crystal, symmetry, system, functional, work function [eV]
Al2CuGe2(14-50) surface, R-3, -, ML-DFT (r2SCAN), 4.5
Hg2Pt3Se(103) surface, I4/mmm, -, ML-DFT (r2SCAN), 4.8
AsHf3Si4Te(001) surface, Amm2, -, ML-DFT (r2SCAN), 4.8
AuGeMg(100) surface, Pnma, -, ML-DFT (r2SCAN), 3.6
Mn3Mo(10-13) surface, P6_3/mmc, -, ML-DFT (r2SCAN), 4.2
Nb13In3, Amm2, (101) surface, ML-DFT (r2SCAN), 4.0
Hf3NSc(01-12) surface, P3m1, -, ML-DFT (r2SCAN), 3.6
BaInPd(101) surface, Pnma, -, ML-DFT (r2SCAN), 2.2
GaN3Ti4(10-10) surface, P6_3/mmc, -, ML-DFT (r2SCAN), 3.4
Ir4SiTe7, R3, (11-20) surface, ML-DFT (r2SCAN), 4.8
Pd2B, I4/mcm, (312) surface, ML-DFT (r2SCAN), 4.9
CuGa4Sr(110) surface, Cmcm, -, ML-DFT (r2SCAN), 3.4